Surrogate-model predictions

ML-estimated r2SCAN+rVV10 predicts that trirutile ZnSb2O6(101) covered by α-AlAsO4(01-12) has a work of separation of 1.51 J/m².

ML-estimated r2SCAN+rVV10 gives Pnma Pt3Ge2(100) on C2/c GdNbO4(010) (remark: this method failed a lab check: work of separation) a work of separation of 0.88 J/m².

ML-estimated r2SCAN+rVV10 predicts that cubic Cu3VS4(110) covered by cubic Laves phase ZrW2(110) (remark: this method failed a lab check: work of separation) has a work of separation of 3.4 J/m².

ML-estimated r2SCAN+rVV10 gives rhombohedral Sr2NBr(10-14) covered by cubic Co2MnSi(110) (remark: this method failed a lab check: work of separation) a work of separation of 1.06 J/m².

ML-estimated r2SCAN+rVV10 predicts that Ir(111) bonded to Ti-terminated Ti2SC(0001) (211 MAX structure) (remark: this method has passed no lab check, and failed one on pairs that react) has a work of separation of 5.93 J/m².

ML-estimated r2SCAN+rVV10 predicts that cubic PrB6(111) covered by L12 ThRh3(111) has a work of separation of 3.9 J/m².

ML-estimated r2SCAN+rVV10 gives Pnma PtSi(100) on P4/nmm BiOI(001) (remark: this method failed a lab check: work of separation) a work of separation of 0.34 J/m².

ML-estimated r2SCAN+rVV10 gives bcc V(110) covered by orthorhombic FeAl6(001) a work of separation of 3.82 J/m².

ML-estimated r2SCAN+rVV10 predicts that orthorhombic Nb3B4(001) covered by B2 VTc(110) has a work of separation of 4.74 J/m².

ML-estimated r2SCAN+rVV10 gives cubic LaSb(100) covered by hexagonal Tc(0001) a work of separation of 2.27 J/m².

ML-estimated r2SCAN+rVV10 predicts that hexagonal V2AlC(0001) covered by pyrite-type PdAs2(111) has a work of separation of 3.76 J/m².

ML-estimated r2SCAN+rVV10 predicts that γ′-Cu3Al(021) covered by face-centered cubic Ag(111) has a work of separation of 2.46 J/m².